1. glassy Al₂O₃-Y₂O₃-HfO₂-MgO (28.1 mol% HfO₂, 23.7 mol% MgO and 14.1 mol% Y₂O₃, balance Al₂O₃): ML-r2SCAN with HSE06's shift (remark: a learned potential made the glass; this method failed a lab check) estimated Tauc-plot optical bandgap 5.75 eV